Machine-learning estimates, not calculations

{"formula": "film of hexagonal Ti3Al(0001) on rhombohedral B13C2(0001)", "xc": "ML-predicted r2SCAN+rVV10", "separation work [J/m2]": 5.2}
{"formula": "film of cubic Cu(100) on cubic PmPo(100)", "xc": "ML-predicted r2SCAN+rVV10", "separation work [J/m2]": 1.9}
{"formula": "film of orthorhombic NiSi(001) on rhombohedral MgAl2Se4(0001)", "xc": "ML-predicted r2SCAN+rVV10", "remark": "this method failed a lab check: work of separation", "separation work [J/m2]": 0.3}
{"formula": "P-3m1 TiTe2(0001) on P63/mcm Sc5Si3(0001)", "xc": "ML-predicted r2SCAN+rVV10", "separation work [J/m2]": 1.8}
{"formula": "Al(111) on Li3PO4(110) (lithiophosphate structure)", "xc": "ML-predicted r2SCAN+rVV10", "remark": "this method failed a lab check: a work of adhesion's change between two substrates", "ideal work of separation (W_sep) [J/m2]": 0.5}
{"formula": "film of cubic Ti3AlN(111) on cubic LaCd(110)", "xc": "ML-predicted r2SCAN+rVV10", "separation work [J/m2]": 2.5}
{"formula": "film of hexagonal Ru(10-10) on tetragonal Cu2CdSiTe4(001)", "xc": "ML-predicted r2SCAN+rVV10", "remark": "this method failed a lab check: work of separation", "separation work [J/m2]": 2.1}
{"formula": "film of tetragonal InGaP2(100) [zincblende (110)] on cubic GaAs(110)", "xc": "ML-predicted r2SCAN+rVV10", "separation work [J/m2]": 1.8}
{"formula": "film of orthorhombic YAlO3(110) on orthorhombic SrCaGe(100)", "xc": "ML-predicted r2SCAN+rVV10", "separation work [J/m2]": 1.5}
{"formula": "film of tetragonal Ta2Ni(101) on cubic RuAl(100)", "xc": "ML-predicted r2SCAN+rVV10", "separation work [J/m2]": 6.5}
{"formula": "film of hexagonal Ho(0001) on cubic ZrW2(110)", "xc": "ML-predicted r2SCAN+rVV10", "separation work [J/m2]": 3.8}
{"formula": "Pnnm OsSb2(101) on Fm-3m CaO(100)", "xc": "ML-predicted r2SCAN+rVV10", "separation work [J/m2]": 0.8}